Surrogate-model predictions.

Calculations on cubic Ir2OTe4 [Im-3m, No. 229] with ML-DFT (r2SCAN) yield a J_s of 0.019 T.